A fitted model's guesses (not simulated directly)

GaAs/Ge0.8B0.2O1.9 interface; ML-r²SCAN with hybrid band edges (remark: a learned potential made the glass; this method failed a lab check); conduction band offset (insulator relative to the semiconductor) 1.32 eV